Rough figures, taken from calculations and perturbed at random.

The approximate r2SCAN+rVV10 with HSE06 band edges conduction band discontinuity ΔEc (positive if higher in the top layer) for the HfSeS/HfS2 vdW heterojunction is about 0.19 eV.
The approximate r2SCAN+rVV10 with HSE06 band edges functional places the conduction band discontinuity ΔEc (positive if higher in the top layer) for the GeSe/InSe vdW heterojunction at 0.5 eV.
Entry for the Bi2Se3/MoSe2 vdW heterojunction: approximate r2SCAN+rVV10 with HSE06 band edges conduction band discontinuity ΔEc (positive if higher in the top layer) = -1.67 eV.
Estimated conduction band discontinuity ΔEc (positive if higher in the top layer) for the MoTeS/WS2 vdW heterojunction (approximate r2SCAN+rVV10 with HSE06 band edges): about -1.04 eV.
We report the approximate r2SCAN+rVV10 with HSE06 band edges conduction band discontinuity ΔEc (positive if higher in the top layer) for the WSeS/ZrSeS vdW heterojunction as about 0.75 eV.
With the approximate r2SCAN+rVV10 with HSE06 band edges functional, the conduction band discontinuity ΔEc (positive if higher in the top layer) for the CdCl2/MoSe2 vdW heterojunction works out to 0.43 eV.
Approximate r2SCAN+rVV10 with HSE06 band edges predicts the conduction band discontinuity ΔEc (positive if higher in the top layer) for the CF/SnS vdW heterojunction to be about -0.98 eV.
Modelling the W0.5Mo0.5Te2/MoTe2 vdW heterojunction with approximate r2SCAN+rVV10 with HSE06 band edges, one finds that the conduction band discontinuity ΔEc (positive if higher in the top layer) is 0.29 eV.
The approximate r2SCAN+rVV10 with HSE06 band edges data give the conduction band discontinuity ΔEc (positive if higher in the top layer) for PtSe2 on ZrNI as 0.0 eV.
Approximate r2SCAN+rVV10 with HSE06 band edges | LaOBr on MoSe2 | conduction band discontinuity ΔEc (positive if higher in the top layer) | 1.78 eV
The approximate r2SCAN+rVV10 with HSE06 band edges conduction band discontinuity ΔEc (positive if higher in the top layer) for the SnS2/BiOI vdW heterojunction is 0.2 eV.
The approximate r2SCAN+rVV10 with HSE06 band edges data give the conduction band discontinuity ΔEc (positive if higher in the top layer) for the BiOCl/WTeS vdW heterojunction as -0.23 eV.
